Surrogate-model predictions

crystal	functional	remark	work of interfacial separation [J/m²]
W(111) (Im3̄m)/K₂PtCl₄(100) (P4/mmm)	ML-estimated r2SCAN+rVV10	this method failed a lab check: work of separation	0.75
Pm-3m PrB6(111) on Pm-3m ThRh3(111)	ML-estimated r2SCAN+rVV10	-	3.87